Calculated results with some random noise added

Q: What does approximate HSE06 give for the magnesium-tin pair (MgHf–SnHf) in monoclinic hafnia (P2_1/c)?
A: The binding energy for Mg_Hf^2- + Sn_Hf^0 → (Mg_Hf–Sn_Hf)^2- (isolated defects minus complex) is -0.05 eV.